Rough figures, taken from calculations and perturbed at random.

If you need the band offset shift (Ge − Si) for interstitial oxygen at the interface of germanium grown on (111)-oriented silicon (1.95×10¹⁴ per cm²), approximate r2SCAN meta-GGA gives about -0.03 eV.
Approximate r2SCAN+rVV10 | monolayer SnS on W(110) (remark: the sheet didn't stay whole) | work of separation without relaxation | 4.11 J/m²
Note on the interface of Ga$_{0.875}$Al$_{0.125}$P with In$_{0.25}$Al$_{0.375}$Ga$_{0.375}$P on GaP(001): band offset CBM(In$_{0.25}$Al$_{0.375}$Ga$_{0.375}$P) − CBM(Al$_{0.125}$Ga$_{0.875}$P) with approximate HSE06+SOC is about -0.3 eV.
Going by approximate r2SCAN+rVV10 with HSE06 band edges, the band offset VBM(GaGeTe) − VBM(Cu$_{2}$WS$_{4}$) for Cu2WS4 on GaGeTe (remark: this method failed a lab check: barrier for holes) should be 1.3 eV.
This section concerns a Si–vacancy defect pair (Si$_\text{Al}$–V$_\text{Al}$) in α-Al$_{2}$O$_{3}$ (remark: Si_Al–v_Al(+2) can rearrange into a lower defect; the host may rearrange around Si_Al–v_Al(+2); Si_Al–v_Al can rearrange into a lower defect), whose (+2/+1) level relative to the valence band maximum in approximate PBE0 is about 0.74 eV.
With exchange and correlation described by approximate PBE0, the (0/-1) level relative to the valence band maximum for a Mg–vacancy defect pair (Mg$_\text{B}$–V$_\text{N}$) in BN (F$\bar{4}$3m) is 4.78 eV.
For W (110) (Im$\bar{3}$m) grown on cubic SiGe (110) (remark: this method failed a lab check: work of separation), the work of separation per unit area at the approximate r2SCAN+rVV10 level of theory is about 4.1 J/m².
The value we adopt for the approximate r2SCAN meta-GGA lowest energy found at a separation of 4.26 Å relative to the nearest-neighbor pair (charge state -1) of a C–F defect pair (C$_\text{O}$–F$_\text{O}$) in m-HfO$_{2}$ is about 0.0 eV.
The band offset CBM(CdZnTe$_{2}$) − CBM(AlAs) obtained with approximate r2SCAN+rVV10 with HSE06 band edges for P-4m2 CdZnTe2(100) [zincblende (110)] on F-43m AlAs(110) is about 0.10 eV.
According to approximate HSE06 hybrid DFT, the dopant energy at the interface relative to that in bulk Si$_{0.5}$Ge$_{0.5}$ for Sn in place of Ge or Si at the interface of Si0.5Ge0.5 on Si(110) (1.19×10¹⁴ per cm²) (remark: the alloy is an ordered stand-in) equals about -0.07 eV.
